Throughout this document, values are a machine-learned model's estimates of what the named functional would produce, not calculations or measurements. Some random noise has been added.

Q: What is the estimated HSE06 binding energy (neutral pair relative to its separate neutral parts, positive if bound) for the nearest-neighbour pair of the Nb_Si substitutional defect and an empty Ge lattice site in SiGe (F-43m)? A: about 2.7 eV.
Modelling a single H interstitial attached to a vacant site bordered by four S in substitutional positions in Ge with estimated HSE06, one finds that the neutral-interstitial binding energy is about 1.9 eV.
Q: What is the estimated HSE06 cumulative binding energy for a single Zn2B2V defect in germanium (remark: all defects neutral)? A: 1.7 eV.
Question: For substitutional Sn on the Ge site adjacent to the S-on-Ge substitution in SiGe (F-43m) (remark: all defects neutral), what is the binding energy in estimated HSE06? Answer: 0.3 eV.
The estimated HSE06 prediction for the defect binding energy (pair and separate parts all uncharged, positive means bound) of a complex of an interstitial Pt atom and Sn substituting for Ge at nearest-neighbour separation in SiGe, ordered as zinc blende (the real alloy is random) is 0.7 eV.
Note that the estimated HSE06 defect-pair binding energy for one N atom in an interstitial position directly beside Si occupying one Ge site in Ge (remark: all defects neutral) is about 0.8 eV.
